Approximate values from a learned model for real and hypothetical materials (not calculations).

an ML model of the study of adsorption in HSE06+D4 (starting from r2SCAN's structures) run on Zr6Ta3Ti8Ge18C8 (C222), (201) surface finished: energy change on nitrogen adsorption using the HSE06 hybrid functional with Grimme's D4 dispersion = -1.03 eV
ML-r2SCAN with HSE06 band edges run on TiAl2/c-BN (110) stack (remark: this method failed a lab check) finished: n-type barrier height = 3.02 eV
ML-DFT (r2SCAN) run on CaCoFe4S8 (P-1) finished: shear modulus μ = 19.7 GPa
ML-DFT (r2SCAN) run on Dy2CuTi2O8 (Cm, monoclinic) finished: formation enthalpy = -3.17 eV per atom